ML estimates for possibly hypothetical materials (not calculations).

Compound; Symmetry; Case; Functional; Remark; E_vac − E_VBM [eV]
Ga3AsO6; R-3; (0001) surface; ML-r²SCAN; -; 6.07
BiSiTe3(0001) surface; P-31m; -; ML-r2SCAN+rVV10; -; 5.29
HoScSe3; Cmcm; (010) surface; ML-r2SCAN+rVV10; 4f levels left out; 5.76
NaNH3I(10-2) surface; P21/m; -; ML-r²SCAN; -; 5.78